| formula | space group | functional | effective mass (holes) [m_0] |
|---|---|---|---|
| Er6NiI10 | No. 2 | ML-r2SCAN+rVV10 | 1.44 |
| NiAgSeF | No. 60 | ML-r2SCAN | 0.96 |
| HfTh6IrO16 | No. 2 | ML-r2SCAN | 7.1 |
| Sr8Pb2Se5S5 | I4/m | ML-r2SCAN+rVV10 | 0.61 |
| Sr2MnWO6 | No. 148 | ML-r2SCAN+U | 4.1 |
| TlVCl3 | P63/mmc | ML-r2SCAN+U+rVV10 | 11.9 |
| Rb4NaYb2AgBr12 | No. 82 | ML-r2SCAN+rVV10 | 3.7 |
| SrSnSe2 | No. 8 | ML-r2SCAN+rVV10 | 0.175 |
| BaAg2F6 | No. 15 | ML-r2SCAN | 18.3 |
| CsKCdBr4 | P21/m | ML-r2SCAN+rVV10 | 1.37 |
| AlFeCuNiO5 | No. 2 | ML-r2SCAN+U | 3.2 |
| Rb4HI2Cl | No. 10 | ML-r2SCAN+rVV10 | 10.1 |
| Y3SiN4F | No. 62 | ML-r2SCAN | 1.19 |
| Rb2AuI7 | No. 139 | ML-r2SCAN+rVV10 | 0.48 |
| Cs2TlNbS4 | No. 12 | ML-r2SCAN+rVV10 | 1.73 |
| Sr2Pb2HoCu3O8 | No. 123 | ML-r2SCAN | 0.59 |
| Cs6CaGe2IBr11 | No. 164 | ML-r2SCAN+rVV10 | 2.39 |
| orthorhombic ReF6 | - | ML-r2SCAN+rVV10 | 25.5 |
| Ca3PbCl8 | No. 139 | ML-r2SCAN+rVV10 | 1.51 |
| Cs3Pb2PaO6 | No. 164 | ML-r2SCAN | 1.83 |
| Na6CrMoN6 | No. 74 | ML-r2SCAN | 3.3 |
| triclinic CaSi2O5 | - | ML-r2SCAN+U | 3.8 |
| Ag2HgSeI2 | No. 36 | ML-r2SCAN+rVV10 | 1.69 |
| CrGa2O4 | No. 9 | ML-r2SCAN | 10.1 |